Compound, Space group, Method, Result
triclinic Ba2La2Mg8Al5In, P1, ML-DFT (r2SCAN), plasma frequency 2.2 eV
ScNiGaAl, Pmmm, ML-DFT (r2SCAN), plasma frequency 5.0 eV
tetragonal Ca2NiRh4Ge3, P-4m2, ML-DFT (r2SCAN), plasma frequency 2.8 eV
Dy2Ni2B9Pd2, Pbam, ML-DFT (r2SCAN), plasma frequency 2.8 eV
monoclinic GaSiO2, P2/c, ML-r2SCAN+U, plasma frequency 4.1 eV
hexagonal VBe2C2, P6_3/mmc, ML-DFT (r2SCAN), plasma frequency 3.9 eV
hexagonal CaRh3GaSn, P-6m2, ML-DFT (r2SCAN), plasma frequency 5.1 eV
orthorhombic BaSiMg2, Pnma, ML-DFT (r2SCAN), plasma frequency 1.4 eV
Sc2NiB10, R3, ML-DFT (r2SCAN), plasma frequency 2.0 eV
orthorhombic Ti4Mn3Ir, Pmmm, ML-DFT (r2SCAN), plasma frequency 4.2 eV
monoclinic Y3Cu3Ge, C2/m, ML-DFT (r2SCAN), plasma frequency 2.6 eV
monoclinic Cu3Sb2Se2, P2_1/c, ML-DFT (r2SCAN), plasma frequency 2.7 eV
orthorhombic Mn5Ru6Si, Immm, ML-DFT (r2SCAN), plasma frequency 3.1 eV
triclinic LiSnSb, P-1, ML-DFT (r2SCAN), plasma frequency 1.7 eV
cubic Sc6Ag5In, I-43d, ML-DFT (r2SCAN), plasma frequency 3.0 eV
orthorhombic SnTaNi4, Imma, ML-DFT (r2SCAN), plasma frequency 3.2 eV
Sc3Co2Ni, P4/mmm, ML-DFT (r2SCAN), plasma frequency 4.6 eV
tetragonal LuFe2B2, I4/mmm, ML-DFT (r2SCAN), plasma frequency 4.2 eV
Mn3AuN, Pm-3m, ML-DFT (r2SCAN), plasma frequency 3.2 eV
tetragonal La2TiAl6Ga2, I-4, ML-DFT (r2SCAN), plasma frequency 2.7 eV
tetragonal Ca3Cu2Ag2P4, I-42d, ML-DFT (r2SCAN), plasma frequency 3.1 eV
monoclinic MgV5P3, P2_1/m, ML-DFT (r2SCAN), plasma frequency 2.0 eV
Y4AuCd, F-43m, "ML-r2SCAN, from the Fermi surface", mean plasma frequency 1.5 eV
hexagonal Zr2RhPt5, P-62m, ML-DFT (r2SCAN), plasma frequency 3.2 eV
monoclinic Y4Zr4Si8AgPd6, Pm, ML-DFT (r2SCAN), plasma frequency 2.3 eV
cubic LiAu2Ge, Fm-3m, "ML-r2SCAN, from the Fermi surface", mean plasma frequency 6.9 eV
monoclinic AlV2S6, C2/m, ML-r2SCAN+rVV10, plasma frequency 1.4 eV
cubic Rh3In2P, P4_132, ML-DFT (r2SCAN), plasma frequency 2.2 eV
Pt3CuSi5, C2/c, ML-DFT (r2SCAN), plasma frequency 5.1 eV
monoclinic Rh3Se8, P2_1/c, ML-DFT (r2SCAN), plasma frequency 1.7 eV
rhombohedral Sc2Zn16In, R3m, ML-DFT (r2SCAN), plasma frequency 4.1 eV
tetragonal SrMnZnP, P4/nmm, ML-r2SCAN+rVV10, plasma frequency 2.8 eV